Ca2K3SbO6 [#12] | ML-r²SCAN0 | electronic permittivity 2.9
Mn8C2O [#12], (110) surface plane | ML-r2SCAN | work function 3.8 eV
Sr2MgRh4Ga3 [P-4m2] | ML-r2SCAN | plasma frequency 3.4 eV
LiRa7K12As9 [#6], (11-1) surface plane | ML-r²SCAN+rVV10 | ionization energy 2.1 eV
rubidium tetracyanoborate [#88], (301) surface plane | ML-r2SCAN | ionization energy 8.9 eV
La16CoCu2BPt2 [#12] | ML-r2SCAN | bulk modulus 31 GPa
PtSe2 monolayer supported on NbSe2 | ML-r²SCAN+rVV10 | unrelaxed work of separation 0.3 J/m²
a-Si–K–Al–Ge–O (17.1 at.% Si, 14.6 at.% K, 6.2 at.% Al, 3.8 at.% Ge and 58.3 at.% O) | ML-r²SCAN with HSE06's shift (remark: a learned potential made the glass; this method failed a lab check) | estimated Tauc gap 5.5 eV
In2SnTeSe4 [I4/mcm], (100) surface | ML-r²SCAN+rVV10 | surface energy 0.3 J/m²
InCsSb4 [#62], point defect Sc_Cs, optimal growth conditions for forming the defect | ML-r²SCAN with HSE06 band edges (remark: further charges may be stable) | formation energy with Fermi level in mid gap 2.3 eV
Ta2Ba3O7 [#139], point defect V_O^0, oxygen-rich environment | ML-r²SCAN+U | formation energy 6.6 eV
bcc Cr(100) on cubic BP(110) | ML-r²SCAN+rVV10 (remark: this method failed a lab check) | work of separation 2.8 J/m²